Surrogate-model predictions

{"formula": "MoC(11-20) [P-6m2] on TlAgTe(001) [Pnma]", "xc": "surrogate r2SCAN+rVV10", "remark": "this method failed a lab check: work of separation", "ideal work of separation (W_sep) [J/m^2]": 1.66}
{"formula": "Pbca HfO2(001) on F-43m BN(100)", "xc": "surrogate r2SCAN+rVV10", "ideal work of separation (W_sep) [J/m^2]": 4.49}